Estimates from a network trained on simulations for known or invented materials:

When AlAsSZn (#160) (at 300 K) is calculated with ML-r2SCAN meta-GGA, the constant-volume volumetric heat capacity ρc_v is 1.7 MJ/(m³ K).